Approximate values from a learned model for known or invented materials:

When Pmc21 ScAlN2(010) [wurtzite (10-10)] on Pbca HfO2(010), fit 2 is calculated with ML-r²SCAN+rVV10 (remark: this method failed a lab check), the work of separation W_sep is 2.47 J m-2.
When a-Hf-Sc-Zr-O (cation ratio Hf:Sc:Zr = 66:21:13) is calculated with ML-r²SCAN+rVV10 (remark: a learned potential made the glass), the Young's modulus is 147 GPa.
When AuInO3 (Pnma) is calculated with ML-HSE06, on the structure from r²SCAN, the ion-clamped dielectric constant from the HSE06 hybrid functional is 5.29.
We ran ML-r²SCAN+rVV10 on bilayer AlSiSe3 (remark: this method failed a lab check) and found that its ideal work of separation is 0.246 J m-2.
When GdLi2Na2AsSe6 (P2_1/c) is calculated with ML-r²SCAN+rVV10, the formation energy is -1.18 eV atom⁻¹.
We ran ML-r²SCAN+rVV10 on the (010) surface of AgTeO3 (P-1) and found that its surface energy γ is 0.57 J m-2.
We ran ML-DFT-HSE06 on Sn2RbKGe2O7 (Pmn2_1) and found that its estimated energy band gap is 3.58 eV.
We ran ML-r²SCAN+rVV10 on Zr2Li2KCsCl12 (Pnnn) and found that its estimated energy band gap is 3.89 eV.